A fitted model's guesses for materials that may not exist.

Calculations on substitutional C on the Sb site in PtSiSb (space group #61) (optimal growth conditions for forming the defect) with ML-r2SCAN with HSE06 band edges (remark: further charges may be stable) yield a formation energy with Fermi level in mid gap of 4.8 eV.
With ML-r2SCAN+rVV10, we obtain for ML MoS$_{2}$/Sb(01-12) a unrelaxed work of separation of 0.4 J/m².
Calculations on P6/mmm ThNi2(10-11) on P-6m2 InSe(0001) with ML-r2SCAN+rVV10 (remark: this method failed a lab check) yield a work of separation of 1.4 J/m².
With ML-r2SCAN+rVV10 with HSE06 band edges, we obtain for cubic Nb$_{3}$Ge(100) on monoclinic In$_{2}$Si$_{2}$O$_{7}$(010) (remark: this method failed a lab check) an electron barrier of 0.7 eV.